| crystal | symmetry | theory | remark | result |
|---|---|---|---|---|
| P-3m1 Sb2Te(0001) on R-3m BaTiF6(11-20) | - | ML-r²SCAN+rVV10 with HSE06 band edges | this method failed a lab check | hole barrier 5.99 eV |
| Ba$_{2}$Nb$_{4}$BiSb$_{3}$ | P$\bar{4}$m2, #115 | ML-r²SCAN | - | resistivity times mean free path along best axis 19.2 ×10⁻¹⁶ Ω m² |
| La$_{4}$RhIrIn$_{2}$ | C222$_{1}$, #20 | ML-r²SCAN | - | permittivity at 633 nm (ε2) 15.3 |
| Ge4Te9 | Pca21 | ML-r²SCAN with spin–orbit coupling | - | valence spin splitting coefficient α 0.3098 eV Å |
| SrCuWGe$_{2}$ | Pm$\bar{3}$m, #221 | ML-r²SCAN | - | Young's modulus 129 GPa |
| UBi₃Tl₃S₈ | R-3m | ML-r²SCAN+rVV10 | - | hole density of states mass 8.8 m_e |
| C$_{5}$H$_{3}$MgN$_{8}$NaO$_{2}$ | C2/c, #15 | ML-r²SCAN+rVV10 shifted to the HSE06 gap | - | efficiency of an ideal solar cell 0.5 μm thick by direct absorption 0.0 % |
| ErPO4 | I41/amd | ML-r²SCAN | 4f levels left out | predicted band gap with spin-orbit coupling 6.86 eV |
| Tb$_{5}$Ni$_{2}$Sb | I4/mcm, #140 | ML-r²SCAN+rVV10 | - | interband ε2 (2 eV) 15.6 |
| Sr$_{4}$Sc$_{6}$Ga$_{3}$Sn$_{2}$Se$_{15}$ | Imm2, #44 | ML-r²SCAN | - | interband ε2 (1.25 eV) 2.98 |
| Hf$_{2}$Ta$_{12}$Cr$_{4}$C$_{5}$N$_{10}$ | P6$_{3}$mc, #186 | ML-r²SCAN | - | log moment slope with log volume 2.34 |
| CdHg$_{2}$Se$_{3}$ | Imm2, #44 | ML-r²SCAN+rVV10 | - | highest phonon frequency 198 cm-1 |